crystal  theory  remark  work of separation W$_{sep}$ without relaxation [J m⁻²]
TiSi3 on amorphous HfO2 with 2 O/nm² between them  ML-r²SCAN  a learned potential made the glass  2.75